## SrBi2NiTe5 [R3m]
ML-DFT-r2SCAN results
energy advantage of parallel spin alignment over the best alternative arrangement: -18 meV per magnetic atom

## K2MnSiPo4 [I-4]
ML-DFT-HSE06 results
energy advantage of parallel spin alignment over the best alternative arrangement: -4 meV per magnetic atom